Output of a DFT surrogate for real and hypothetical materials (not first-principles results)

ML-r2SCAN+rVV10 gives P6/mmm HfB2(0001) on P63/m AcBr3(10-11) (remark: this method failed a lab check) a work per unit area to separate the interface into two free surfaces of 1.03 J m⁻².

ML-r2SCAN+rVV10 gives tetragonal AgGaS₂(101) deposited on trigonal PtSe₂(0001) (remark: this method failed a lab check) a work per unit area to separate the interface into two free surfaces of 0.34 J m⁻².